Machine-learning estimates, not calculations

At the surrogate HSE06 level, the 1NN complex of Zn on the Si sublattice with a vacant O site in ZrSiO4 (I41/amd) shows a binding energy for Zn_Si(0) + v_O(+2) → Zn_Si–v_O(+2) of 1.57 eV.
According to ML-HSE06, Hf at a site normally held by Al and an extra N atom between lattice sites on neighbouring sites in zinc-blende AlAs has a binding energy in the neutral charge state of 2.05 eV.
At the estimated HSE06 level, a nearest-neighbor pair of a Co_i interstitial and substitutional N on the O sublattice in hexagonal La2O3 shows a binding energy for all-neutral constituents of 2.32 eV.
At the ML-estimated HSE06 level, a complex of the O vacancy and an extra, interstitial Cr atom in monoclinic HfO2 shows a binding energy (positive if they attract) (v_O(0) + Cr_i(0) → v_O–Cr_i(0)) of 1.4 eV.
According to ML-HSE06, a single Sn atom replacing B immediately neighbouring Nb substituting for B in zinc-blende BAs has a fixed-charge binding energy for Nb_B(0) + Sn_B(+1) → Nb_B–Sn_B(+1) of 0.08 eV.
At the ML-estimated HSE06 level, interstitial F next to interstitial Li in wurtzite GaN shows an energy released by the reaction F_i(-1) + Li_i(+1) → F_i–Li_i(0) of 0.91 eV.
According to surrogate HSE06, an extra Co atom between lattice sites directly beside Sn at a site normally held by C in cubic diamond (C) has a defect-pair binding energy for Sn_C(0) + Co_i(+1) → Sn_C–Co_i(+1) of -0.07 eV.
At the estimated HSE06 level, La on Zn's site next to interstitial F in zinc-blende ZnSe (F-43m) shows a defect-pair binding energy for La_Zn(+1) + F_i(-1) → La_Zn–F_i(0) of 0.75 eV.
According to ML-predicted HSE06, a nearest-neighbor pair of a carbon interstitial and antimony substituting for silicon in alpha-quartz SiO2 has a complex binding energy, Sb_Si(0) + C_i(0) → Sb_Si–C_i(0) of 2.26 eV.
According to ML-estimated HSE06, the Ge-on-C substitution as a nearest neighbour of B on the Si sublattice in 4H-SiC has a binding energy associated with B_Si(0) + Ge_C(0) → B_Si–Ge_C(0) of 1.86 eV.
According to surrogate HSE06, a nearest-neighbor pair of substitutional W on the Cu sublattice and a Ba atom occupying a Cu site in cuprite Cu2O has a stabilization energy of the pair in Ba_Cu(+1) + W_Cu(-1) → Ba_Cu–W_Cu(0) of 0.53 eV.
At the ML-estimated HSE06 level, substitutional Hf on the Zn site immediately neighbouring In at a site normally held by Zn in wurtzite ZnO shows a binding energy at E_F = the valence band's top of -0.87 eV.
At the ML-predicted HSE06 level, Zn at a site normally held by B adjacent to S on the N sublattice in cubic BN shows a binding energy (positive if they attract) (S_N(+1) + Zn_B(0) → S_N–Zn_B(+1)) of 0.27 eV.
At the ML-HSE06 level, a Fe_Si substitution paired with substitutional magnesium on the silicon sublattice in beta-Si3N4 (P63/m) shows a binding energy in the neutral charge state of 1.01 eV.
According to surrogate HSE06, In on Ge's site next to interstitial N in diamond-cubic Ge (Fd-3m) has a complex binding energy, In_Ge(-1) + N_i(+1) → In_Ge–N_i(0) of 0.75 eV.
At the ML-HSE06 level, an I_O substitution next to the O vacancy in anatase TiO2 shows an equilibrium binding energy at the conduction band's bottom of 0.3 eV.